These calculated values have been blurred a little, so none is exact.

In approximate HSE06, the transition level below conduction band (+1/0) associated with a Sn substitutional on Ga complexed with a Be substitutional on Ga (SnGa–BeGa) in beta-Ga2O3 (C2/m) is about 3.36 eV.
Approximate HSE06 predicts the transition level below conduction band (+1/0) for Al on Ge's site next to interstitial H in alpha-quartz GeO2 (P3121) to be about 4.8 eV.
In this work, the transition level below conduction band (+5/+1) for a N substitutional on O complexed with an Al substitutional on Zn (NO–AlZn) in InGaZnO4 (P2/m, ordered mixed crystal) (remark: Al_Zn–N_O(+5) has rearranged away from the named sites; Al_Zn–N_O(+5) may not be converged; the host may rearrange around Al_Zn–N_O(+5)) at the approximate HSE06 level is about 2.09 eV.
Approximate HSE06 puts the transition level below conduction band (-1/-2) for a substitutional In dopant complexed with a substitutional B dopant (InSi–BSi) in Si at about 0.97 eV.
With the approximate HSE06 functional, the transition level below conduction band (+1/-1) for an Y substitutional on La complexed with a Si substitutional on La (YLa–SiLa) in hexagonal La2O3 (P-3m1) (remark: Si_La–Y_La(-1) has rearranged away from the named sites; the host may rearrange around Si_La–Y_La(-1)) works out to about 0.74 eV.
Based on approximate HSE06, the transition level below conduction band (+2/+1) for a substitutional Te dopant complexed with a substitutional Ge dopant (TeSi–GeSi) in Si is estimated at about 0.3 eV.
For a Hf substitutional on Al (HfAl) in θ-Al2O3 (C2/m), the transition level below conduction band (0/-1) expected from approximate HSE06 is 0.87 eV.
Method: approximate HSE06; property: transition level below conduction band (+2/0); structure: H in an interstitial position complexed with a S substitutional on As (H_i–S_As) in CuAu-I ordered In0.5Ga0.5As (P-4m2, ordered mixed crystal); value: 0.8 eV.
